1. monoclinic Ra$_6$Ca$_{15}$La$_{12}$Pu$_2$U [#12]: ML-r2SCAN+rVV10 σ$_{abs}$/V for a small spherical nanoparticle in water at λ = 400–700 nm 30.9 μm²/μm³
2. orthorhombic Ca$_2$RhIn [#38]: ML-r2SCAN ρλ 20.0 ×10⁻¹⁶ Ω m²
3. Mg6Ta8B3Rh4 [I4/mmm]: ML-r2SCAN elastic stiffness constant C$_{33}$ 171 GPa
4. tetragonal Mn$_3$Ga (001) on top of β-Zr$_2$N$_2$S (0001): ML-r2SCAN+rVV10 with HSE06 band edges (remark: this method failed a lab check) Φ$_{Bp}$ 1.55 eV
5. tetragonal LaRu$_2$CuGa$_4$ [#123]: ML-r2SCAN interband imaginary permittivity ε″ at 1.5 eV 22.1
6. tetragonal Ca$_{10}$Mg$_3$Ge$_2$P$_{10}$(1 1 1) surface [#92], from the bulk band edges: ML-r2SCAN E$_{vac}$ − E$_{CBM}$ 2.76 eV
7. RbFe3(HAsO4)2(AsO4)2 [C2/c]: ML-r2SCAN+U shifted to the HSE06 gap birefringence in the long-wavelength limit 0.043
8. monoclinic Na$_2$SnS$_3$ [#9]: ML-r2SCAN c$_V$(298 K) 0.535 J/g·K
9. tetragonal V$_2$Rh$_2$Sb [#127]: ML-r2SCAN E$_{coh}$ with spin-orbit coupling 4.84 eV per atom
10. orthorhombic Zr$_3$PdO [#63]: ML-r2SCAN universal anisotropy 0.189
11. triclinic Ce$_2$H$_4$S [#1]: ML-r2SCAN vibrational free energy at 50 K 111.0 meV per atom
12. monoclinic La$_3$Ni$_3$Ge [#12]: ML-PBEsol DOS at the Fermi level 0.87 per eV per atom
13. hexagonal PbSn$_3$O$_4$ [#190]: ML-HSE06 estimated lowest direct bandgap including spin-orbit interaction 2.22 eV
14. ScInS3 [Cmc21], Zr on In's site: ML-r2SCAN+rVV10 with HSE06 band edges (remark: further charges may be stable) trap depth E$_c$ − E$_t$ (0/1+) 0.60 eV
15. Ca3PdSb3 [C2/m], neutral Sb vacancy, Sb-rich: ML-r2SCAN total magnetic moment change ΔM 0.00 μ_B
16. tetragonal Mg$_2$Pt$_2$In$_3$ [#119]: ML-r2SCAN interband imaginary permittivity ε″ at 1.5 eV 22.5